BaSbO₂Cl (space group No. 63) | ML-r2SCAN | r2SCAN electronic dielectric constant 3.77
K2GeTe3 (space group P-1) | ML-r²SCAN and r²SCAN+rVV10 | high-frequency dielectric constant 5.51
AuHf7O16 (space group P1) | ML-r2SCAN | r2SCAN electronic dielectric constant 5.74
Rb₂Ti(IO₃)₆ (space group No. 148) | ML-HSE06 | high-frequency dielectric constant 3.81
Ba₃PtSe₂ (space group No. 71) | ML-r2SCAN | high-frequency dielectric constant 5.90
BaCd₂WN₄ (space group No. 121) | ML-HSE06, on the structure from r²SCAN | ion-clamped dielectric constant from the HSE06 hybrid functional 6.09
ZnBe₃Se₄ (space group No. 121) | ML-r2SCAN | high-frequency dielectric constant 5.82
Sr₂Cu₂Tc₂O₇ (space group No. 5) | ML-HSE06 | high-frequency dielectric constant 6.01
Fr₂CaAt₄ (space group No. 139) | ML-r2SCAN | r2SCAN electronic dielectric constant 3.47
LaSb₃Te₆ (space group No. 166) | ML-r²SCAN and r²SCAN+rVV10 | high-frequency dielectric constant 19.8
K4AcAs3S8 (space group Cm) | ML-r2SCAN | r2SCAN electronic dielectric constant 4.44
Zn₃Ga₇Ge₃N₁₃ (space group No. 173) | ML-r2SCAN | r2SCAN electronic dielectric constant 5.58
YIn11P12 (space group Pm) | ML-r2SCAN | r2SCAN electronic dielectric constant 9.3
Sb₂S₂Se (space group No. 160) | ML-r²SCAN and r²SCAN+rVV10 | high-frequency dielectric constant 18.5
Mo₂O₂F₃ (space group No. 2) | ML-r²SCAN+U and HSE06 | high-frequency dielectric constant 5.53
Ca₁₁CdO₁₂ (space group No. 123) | ML-r²SCAN and HSE06 | high-frequency dielectric constant 3.44